Approximate values from a learned model for materials that may not exist

Compound & Functional & Remark & Result \\
\hline
KTaO3/LaAl0.5Sc0.5O3 on Ba0.5Pb0.5SnO3(001) & an ML model of a dielectric-dependent hybrid + SOC & this method failed a lab check & valence band discontinuity ΔE$_{v}$ (positive if higher in the first layer) 0.10 eV \\
amorphous Fe48Ti28La24 oxide & ML-r²SCAN+rVV10 & a learned potential made the glass & density 5.21 g/cm3 \\
amorphous cobalt-yttrium-silicon-boron (73 at.% Co, 5 at.% Y, 9 at.% Si and 13 at.% B) & ML-DFT-r2SCAN & a learned potential made the glass; the modulus is about 15% above a fully relaxed glass's & elastic modulus (E) 155 GPa \\
amorphous Hf46Zr30Te24 oxide & ML-r²SCAN+rVV10 & a learned potential made the glass & elastic modulus (E) 104 GPa \\